crystalline Ir3Zr on amorphous ZrO2 with 7 O/nm² between them by ML-DFT-r2SCAN (remark: a learned potential made the glass) → work of separation with slabs frozen at the interface geometry 3.80 J m⁻²
LaSn gate electrode on Al₂O₃, with 7 interfacial O atoms per nm² by ML-DFT-r2SCAN (remark: a learned potential made the glass) → work of separation with slabs frozen at the interface geometry 2.63 J m⁻²